Estimates only: a machine-learned model predicted what each named method would give, and no value below is a calculation or measurement. Some random noise has been added.

Based on ML-estimated HSE06, the pairing energy (isolated neutral defects minus neutral pair, positive if bound) for the V_In defect with the B_i defect as its nearest neighbour in zinc-blende InP is estimated at 4.9 eV.
For reference, the ML-estimated HSE06 neutral-pair binding energy for the nearest-neighbour pair of interstitial Zr and one O atom in an interstitial position in ZrO2 (P21/c) is 5.3 eV.
The value we adopt for the ML-estimated HSE06 neutral-pair binding energy (positive when the pair is more stable than its separate neutral parts) of a complex of the Sb-on-O substitution and one Cl atom in place of a host O atom at nearest-neighbour separation in GeO2 (P3121) is 2.10 eV.
Within the ML-estimated HSE06 approximation, the neutral-pair binding energy for the Zr_i defect and Cu occupying one Sn site side by side in SnO (P4/nmm) takes the value about 2.3 eV.
The complex binding energy (sum of the two neutral formation energies minus that of the neutral pair) obtained with ML-estimated HSE06 for monolayer WSe2 containing a single Al adatom and Cu occupying one W site as nearest neighbours is about 3.4 eV.
The pair binding strength (energy by which the neutral pair lies below its separate neutral constituents) that ML-estimated HSE06 assigns to the nearest-neighbour configuration of a single W atom replacing Si and one H atom in an interstitial position in orthorhombic Si2N2O is 4.5 eV.
The ML-estimated HSE06 number for the binding energy (cost of moving the two defects far apart, all species neutral) of an extra Pt atom between lattice sites adjacent to substitutional Pd on the In site in zinc-blende InP is 1.1 eV.
For one Hf atom in an interstitial position immediately neighbouring Co at an interstitial site in HfSiO4, the ML-estimated HSE06 pair stabilization energy (energy saved by combining two neutral defects into a neutral complex) is 1.68 eV.
For the association energy (energy released on pairing, with all species neutral) for a single Hf interstitial with interstitial Ag as its nearest neighbour in C, the ML-estimated HSE06 value is about 4.9 eV.
ML-estimated HSE06 puts the pair binding energy for the 1NN complex of Si occupying one B site with As on the N sublattice in BN (F-43m) (remark: all defects neutral) at about -0.83 eV.
We report the ML-estimated HSE06 neutral-state binding energy for the O_C substitutional defect immediately neighbouring an interstitial Ti atom in 3C-SiC as about 1.7 eV.
